Output of a DFT surrogate for real and hypothetical materials (not simulated directly):

crystal  space group  system  method  median mean free path (MFP) of heat-conducting phonons [nm]
Ga₂AcMgN₄  Amm2, #38  T/K = 300  ML-r2SCAN meta-GGA  50